# Properties predicted by machine learning (not simulated directly)

Within ML-r²SCAN, a PbPtTh(100) slab (F4̄3m, #216) is found to have a surface energy of 1.20 J/m2.
Within ML-r²SCAN, a BBa₄O₁₆Rh₅W(112) slab (I4̄m2, #119) is found to have a surface energy of 1.12 J/m2.